Approximate values from a learned model for materials that may not exist (not first-principles results).

ML-r2SCAN run on VYSe2S2 in P-1 finished: E_f = -1.39 eV per atom
ML-r2SCAN run on Ti2As2O12S in Cc finished: effective mass of holes = 5.7 m0
ML-RPBE run on AlGa26NbTi8BaO5 in I4mm, (001) slab finished: Ead of H using RPBE = -0.04 eV
ML-r2SCAN run on ScV/amorphous SiO2 (remark: a learned potential made the glass) finished: ideal work of separation with unrelaxed surfaces = 3.29 J/m2
ML-r2SCAN+rVV10 run on Cmcm CaPtO3(110) on P-3m1 Ba5Ta4O15(0001) (remark: this method failed a lab check) finished: ideal work of separation = 1.35 J/m2
ML-r2SCAN with HSE06's shift run on amorphous Zr0.53Ti0.32Ba0.15O1.85 (remark: a learned potential made the glass; this method failed a lab check) finished: predicted optical band gap (Tauc) = 4.51 eV
ML-HSE06 run on amorphous Sc42Al42La13Si3 oxide (remark: a learned potential made the glass) finished: predicted energy gap including band tails = 5.30 eV
ML-r2SCAN run on Mn8WNb3 in P3m1 finished: rigidity modulus = 103 GPa
ML-r2SCAN+rVV10 with HSE06 band edges run on ZrSiO4 (110) (I4_1/amd)/Bi2OS2 (001) (P4/nmm) heterojunction, lattice match 2 finished: valence band offset of ZrSiO4 with respect to Bi2OS2 = -3.57 eV
ML-r2SCAN run on amorphous In0.66Ge0.19Zr0.15O1.67 (remark: a learned potential made the glass) finished: DC dielectric constant = 15.8
ML-PBE0 run on HfSiO4 in I41/amd, Y on Hf's site (remark: further charges may be stable) finished: (−/0) defect level above the top of the valence band = 0.77 eV
ML-r2SCAN+rVV10 run on C9H8N2S5 in P-1 finished: predicted Eg = 1.66 eV
ML-r2SCAN+rVV10 with HSE06 band edges run on Os (0001)/Ta2O5 (111) finished: Schottky barrier to the conduction band = 1.37 eV
ML-r2SCAN run on B13Ir79Pd8 glass (remark: a learned potential made the glass; the modulus is about 15% above a fully relaxed glass's) finished: Young modulus = 165 GPa
ML-r2SCAN run on V2Ho2C3 in C2/m finished: orientation-averaged linear expansion coefficient α(300 K) = 6.3 ppm/°C
ML-r2SCAN run on Sn3O3N2 in Cmcm, (021) slab finished: specific surface energy = 1.20 J/m2
ML-r2SCAN and r2SCAN+rVV10 run on BeNa2SiSe4 in I-42m finished: electronic dielectric constant = 5.25
ML-r2SCAN run on Ba4Y4CuAs6Au in P6_3/mmc finished: predicted Eg = 0.00 eV
ML-r2SCAN run on Al4ZrLa in F-43m, neutral La-site vacancy (V_La), La-rich growth conditions finished: formation energy E_f = 2.62 eV
ML-r2SCAN+rVV10 run on HfRaS3 in Pnma, (013) slab finished: E_vac − E_VBM = 5.69 eV
ML-r2SCAN run on CrPd9Pt3 in Immm finished: rigidity modulus = 61 GPa
ML-HSE06 run on amorphous Ge19Sb28Se12Si5Te36 (remark: a learned potential made the glass) finished: predicted electronic band gap ignoring tail states = 1.35 eV
ML-r2SCAN+rVV10 run on Rb3Li3Be3Te4O2 in Cm finished: predicted Eg = 2.93 eV
ML-HSE06 run on amorphous Si39La34Y27 oxide (remark: a learned potential made the glass) finished: predicted energy gap including band tails = 5.58 eV
ML-HSE06 + SOC run on InAs0.8125P0.1875/Al0.9375Ga0.0625As0.375Sb0.625 on In0.125Al0.875Sb(001) (remark: this method failed a lab check) finished: valence band offset of InAs0.8125P0.1875 with respect to Al0.9375Ga0.0625As0.375Sb0.625 = -0.11 eV
ML-r2SCAN+rVV10 run on YAs2S9 in Pm finished: directionally averaged lattice thermal conductivity κl at 300 K for a monoisotopic composition (Peierls–Boltzmann equation, r2SCAN) = 0.81 W/m·K
ML-r2SCAN run on ZrCu2Sr2S5 in C2/m finished: electron effective mass = 0.57 m0
ML-r2SCAN+D3 run on amorphous As29Se63Si8 (remark: a learned potential made the glass) finished: predicted electronic band gap ignoring tail states = 1.85 eV
ML-r2SCAN with HSE06 band edges run on AuGa2 on AlN(10-10) (remark: this method failed a lab check) finished: Schottky barrier to the conduction band = 2.62 eV
ML-r2SCAN+rVV10 run on amorphous SiBaLiOxNy (Si:Ba:Li = 55:36:9, O:N = 86:14) (remark: a learned potential made the glass) finished: Young modulus = 62 GPa
ML-r2SCAN+rVV10 run on RuAl (110)/Ti-terminated Ti3AlC2 (0001) (remark: this method failed a lab check) finished: ideal work of separation = 4.98 J/m2
an ML model of the study of adsorption in HSE06+D4 (starting from r2SCAN's structures) run on Be3Zn5 in Cmmm, (221) slab finished: HSE06-D4 adsorption energy of CH3 = 0.44 eV